the tetragonal ReRhSn(103) surface (space group I4mm) was studied in ML-DFT (r2SCAN), where its surface energy σ equals 1.39 J m-2.
The (021) surface of Ti3NbBi2 (space group P21/m) was studied in ML-DFT (r2SCAN), where its surface energy σ equals 0.99 J m-2.
The (321) surface of Zr2Ga (space group I4/mcm) was studied in ML-DFT (r2SCAN), where its surface energy σ equals 1.94 J m-2.
the orthorhombic LaNiAl3(210) surface (space group Pnma) was studied in ML-DFT (r2SCAN), where its surface energy σ equals 1.34 J m-2.